Machine-learning estimates, not calculations

{"compound": "rhombohedral BaTiF₆(101̄0) on cubic Sc₄C₃(100)", "method": "estimated r2SCAN+rVV10", "work of separation [J/m²]": 1.55}
{"compound": "P63mc MoN(11-20) on Pm-3m VTc(111)", "method": "estimated r2SCAN+rVV10", "work of separation [J/m²]": 4.54}
{"compound": "tetragonal Nb₅Si₃(110) on hexagonal Nd(0001)", "method": "estimated r2SCAN+rVV10", "work of separation [J/m²]": 2.99}
{"compound": "tetragonal InGaAs₂(001) [zincblende (100)] on cubic MgRh₂O₄(100)", "method": "estimated r2SCAN+rVV10", "work of separation [J/m²]": 2.75}